Estimated by a model fitted to DFT

Calculations on orthorhombic Rb2PtS2(001)/orthorhombic Ca2Si(001) with ML-r2SCAN+rVV10 yield an interfacial work of separation of 0.5 J m⁻².

Calculations on I222 Ag2BaSnS4(010) on Cmcm MgTi2O5(001) with ML-r2SCAN+rVV10 yield an interfacial work of separation of 0.38 J m⁻².

Calculations on hexagonal WSe2(0001)/orthorhombic BaBr2(001) with ML-r2SCAN+rVV10 yield an interfacial work of separation of 0.28 J m⁻².

Calculations on hexagonal Ti5Si3(0001)/cubic Cs2PbCl6(111) with ML-r2SCAN+rVV10 (remark: this method failed a lab check: work of separation) yield an interfacial work of separation of 2.4 J m⁻².

Calculations on C2/m NbTe2(20-1) on P42/mnm MoO2(100) with ML-r2SCAN+rVV10 yield an interfacial work of separation of 0.36 J m⁻².

With ML-r2SCAN+rVV10, we obtain for fcc Pt(111)/cubic Sc4C3(110) (remark: this method failed a lab check: work of separation) an interfacial work of separation of 3.53 J m⁻².

With ML-r2SCAN+rVV10, we obtain for Pm-3m ZrRh3(100) on P4/mmm TiAl(001) an interfacial work of separation of 6.76 J m⁻².

Calculations on cubic ZrOS(110)/tetragonal Cu2HgGeS4(001) with ML-r2SCAN+rVV10 yield an interfacial work of separation of 0.57 J m⁻².

Calculations on fcc Ni(100)/2H-AgAlO2(11-20) with ML-r2SCAN+rVV10 (remark: this method failed a lab check: work of separation) yield an interfacial work of separation of 1.74 J m⁻².

With ML-r2SCAN+rVV10, we obtain for the Be(0001)/Ta2C(0001) (anti-CdI2 type) interface (remark: this method has passed no lab check, and failed one on pairs that react) an interfacial work of separation of 4.64 J m⁻².

Calculations on hexagonal NbSe2(0001)/rhombohedral NiS(02-21) with ML-r2SCAN+rVV10 yield an interfacial work of separation of 0.55 J m⁻².

Calculations on Fm-3m NbN(100) on P-3m1 CaO2H2(0001) with ML-r2SCAN+rVV10 (remark: this method failed a lab check: work of separation) yield an interfacial work of separation of 0.69 J m⁻².